Estimates, from a fitted model

For each compound: ML-estimated H_V [gigapascals]; ML-estimated enthalpy of formation from the elements [eV/atom]; ML-estimated Debye temperature [K]; ML-estimated mean atomic volume [Å³ per atom]
palladium monocarbide is 6.7 0.23 350 11.51
Sr5Zn2Cd3Si5 is 3.53 -0.41 300 25.2
Al12S is 2.69 -0.18 450 17.38
C2/c Ir7O8 is 13.0 -0.53 320 11.24
Cu2Zn0.72Co0.28SnS4 is 3.09 -0.56 300 19.91
F-43m Hg0.94Zn0.06S is 0.65 -0.27 160 24.7
YbBe2Sb2 is 4.69 -0.45 260 21.5
ScTiEr is 1.23 -0.07 260 24.1
Br6Y is 0.63 -1.25 120 35.2
HfBi2 is 1.72 -0.33 190 26.6
Cd4P6Pd4I7Cl2 is 2.05 -0.51 160 26.7
DyNi6Ge6 is 6.9 -0.44 390 13.91
TmBe2Bi2 is 3.17 -0.24 230 21.9
Tb3In5O12 is 10.1 -2.68 430 13.51
Ca2Zn2SiSb4 is 3.19 -0.51 240 26.6
Cd3Br2O2 is 1.40 -1.25 200 19.82
Zr0.9Ta0.1B2 is 21.0 -1.04 860 10.12
GaFe0.9Ti0.1O3 is 10.0 -2.02 580 10.31
SnPd3C is 4.17 -0.20 230 14.35
Ti0.5W0.5C is 29.5 -0.61 690 10.15
Nb17Au31 is 2.80 -0.15 260 16.81
Bi1.3Sb0.7Pt is 5.3 -0.40 210 24.3
SmCuPtSe3 is 2.30 -1.06 210 21.8
SrAlCuSe3 is 2.38 -1.34 250 23.6